Estimated by a model fitted to DFT

ThSe(100) (Fm-3m) on KSmS2(10-14) (R-3m) was studied in estimated r2SCAN+rVV10 (remark: this method failed a lab check: work of separation), where its work of separation equals 1.12 J/m².
Within estimated r2SCAN+rVV10, ZrS3(001) (P21/m) on NaNO3(10-11) (R-3c) is found to have a work of separation of 0.18 J/m².
Ge2ON2(110) (Cmc21) on Y2MoO6(010) (C2/c) was studied in estimated r2SCAN+rVV10, where its work of separation equals 1.87 J/m².
Within estimated r2SCAN+rVV10, RbAu(100) (Pm-3m) on Au2O3(010) (Fdd2) is found to have a work of separation of 1.86 J/m².
Within estimated r2SCAN+rVV10, P4/mmm FePd(101) on P63/mmc CuAlO2(10-10) (remark: this method failed a lab check: work of separation) is found to have a work of separation of 1.14 J/m².
Within estimated r2SCAN+rVV10, Fm-3m Rh2P(100) on Pm-3m SrZrO3(100) (remark: this method failed a lab check: work of separation) is found to have a work of separation of 2.19 J/m².
ZrSiS(001) (P4/nmm) on Cs2SnCl6(110) (Fm-3m) was studied in estimated r2SCAN+rVV10 (remark: this method failed a lab check: work of separation), where its work of separation equals 0.25 J/m².
TiRu(110) (Pm-3m) on LiO(0001) (P63/mmc) was studied in estimated r2SCAN+rVV10 (remark: this method failed a lab check: work of separation), where its work of separation equals 1.64 J/m².
WSe2(0001) (P63/mmc) on BaTiO3(100) (Amm2) was studied in estimated r2SCAN+rVV10, where its work of separation equals 0.5 J/m².
the interface between Na(110) and rutile-type SnO2(100) was studied in estimated r2SCAN+rVV10 (remark: this method failed a lab check: a work of adhesion's change between two substrates), where its work of separation equals 1.56 J/m².
Within estimated r2SCAN+rVV10, MoTe2(001) (P21/m) on ZrO2(111) (Fm-3m) (remark: this method failed a lab check: work of separation) is found to have a work of separation of 0.43 J/m².
MoP2(111) (Cmc21) on Cu3Sn(021) (Pmmn) was studied in estimated r2SCAN+rVV10, where its work of separation equals 1.91 J/m².
Cmcm ScSi(010) on P63mc AlN(11-20) was studied in estimated r2SCAN+rVV10 (remark: this method failed a lab check: work of separation), where its work of separation equals 1.59 J/m².
Within estimated r2SCAN+rVV10, Ba2ZrS4(101) (I4/mmm) on RbBr(100) (Fm-3m) is found to have a work of separation of 0.3 J/m².
Fm-3m LaH2(111) on F-43m AlAs(111)A was studied in estimated r2SCAN+rVV10 (remark: this method failed a lab check: work of separation), where its work of separation equals 1.73 J/m².
Ca4Bi2O(001) (I4/mmm) on SrCO3(101) (Pnma) was studied in estimated r2SCAN+rVV10, where its work of separation equals 0.51 J/m².
Within estimated r2SCAN+rVV10, P4/mmm CoPt(101) on P-6m2 ZrTe(10-10) is found to have a work of separation of 1.43 J/m².
Within estimated r2SCAN+rVV10, Ru(10-11) (P63/mmc) on Ta(110) (Im-3m) is found to have a work of separation of 6.04 J/m².
Within estimated r2SCAN+rVV10, YSi(010) (Cmcm) on FeNi3(111) (Pm-3m) is found to have a work of separation of 2.74 J/m².
Ni3Sn4(100) (C2/m) on V2AlC(0001) (P63/mmc) was studied in estimated r2SCAN+rVV10, where its work of separation equals 3.78 J/m².
Ni5Ge3(100) (C2) on ZnSiAs2(110) (I-42d) was studied in estimated r2SCAN+rVV10 (remark: this method failed a lab check: work of separation), where its work of separation equals 2.1 J/m².
I4/mcm Mo5Ge3(100) on P63/mmc BaNiO3(11-20) was studied in estimated r2SCAN+rVV10 (remark: this method failed a lab check: work of separation), where its work of separation equals 2.03 J/m².
Within estimated r2SCAN+rVV10, LaS(100) (Fm-3m) on Na3AgO2(110) (Ibam) (remark: this method failed a lab check: work of separation) is found to have a work of separation of 1.27 J/m².
Within estimated r2SCAN+rVV10, P63/mcm Nb5N6(0001) on P63/mmc Na3As(10-10) (remark: this method failed a lab check: work of separation) is found to have a work of separation of 2.33 J/m².
YSi(001) (Cmcm) on TaAs2(10-1) (C2/m) was studied in estimated r2SCAN+rVV10, where its work of separation equals 1.46 J/m².
Within estimated r2SCAN+rVV10, Ti2N(110) (P42/mnm) on GdVO4(100) (I41/amd) (remark: this method failed a lab check: work of separation) is found to have a work of separation of 3.04 J/m².
ZrB12(110) (Fm-3m) on CuAlS2(110) (I-42d) was studied in estimated r2SCAN+rVV10 (remark: this method failed a lab check: work of separation), where its work of separation equals 2.01 J/m².
Ir(110) (Fm-3m) on TiH2(112) (I4/mmm) was studied in estimated r2SCAN+rVV10, where its work of separation equals 3.96 J/m².
the interface between Mg(0001) and antifluorite-type Li2O(110) was studied in estimated r2SCAN+rVV10 (remark: this method failed a lab check: a work of adhesion's change between two substrates), where its work of separation equals 0.77 J/m².
Within estimated r2SCAN+rVV10, the interface between CuZn(110) and Al-terminated γ-LiAlO2-type LiAlO2(101) (remark: this method failed a lab check: a work of adhesion's change between two substrates) is found to have a work of separation of 1.26 J/m².
Within estimated r2SCAN+rVV10, NiGe(001) (Pnma) on NbPd3(001) (I4/mmm) is found to have a work of separation of 3.45 J/m².
Within estimated r2SCAN+rVV10, SrAl4O7(001) (C2/c) on BiF3(010) (Pnma) is found to have a work of separation of 1.96 J/m².